Surrogate-model predictions for known or invented materials:

ML-r²SCAN+rVV10 predicts that FrCl2 (I4/mmm) has a splitting between the lowest and second-lowest conduction bands of 2.57 eV.

ML-r²SCAN+rVV10 predicts that C26H32N2 (P-1) has a splitting between the lowest and second-lowest conduction bands of 0.32 eV.

ML-r2SCAN meta-GGA gives Gd2Ti2O5Se2 (I4/mmm) a splitting between the lowest and second-lowest conduction bands of 0.05 eV.

ML-r²SCAN+rVV10 predicts that Si38H30N2O2 (P-1) has a splitting between the lowest and second-lowest conduction bands of 0.09 eV.

ML-r2SCAN meta-GGA gives GaTaO4 (Pnc2) a splitting between the lowest and second-lowest conduction bands of 0.34 eV.

ML-r²SCAN+rVV10 predicts that Mg3Ag8Sn9Te12O4 (P-1) has a splitting between the lowest and second-lowest conduction bands of 0.23 eV.

ML-r2SCAN meta-GGA predicts that calcium orthovanadate (Ca3V2O8) (Cmce) has a splitting between the lowest and second-lowest conduction bands of 0.02 eV.

ML-r2SCAN meta-GGA predicts that Ni2TiO4 (Imma) has a splitting between the lowest and second-lowest conduction bands of 0.20 eV.

ML-r²SCAN+rVV10 predicts that C11H14AuBr4NOS (P-1) has a splitting between the lowest and second-lowest conduction bands of 0.15 eV.

ML-r²SCAN+rVV10 gives AgScSnTe3 (P21/m) a splitting between the lowest and second-lowest conduction bands of 0.14 eV.

ML-r²SCAN+rVV10 predicts that AgMg2InSe2S2 (R3) has a splitting between the lowest and second-lowest conduction bands of 1.70 eV.

ML-r2SCAN meta-GGA gives gadolinium oxysulfide (Gd2O2S) (I4/mmm) a splitting between the lowest and second-lowest conduction bands of 0.44 eV.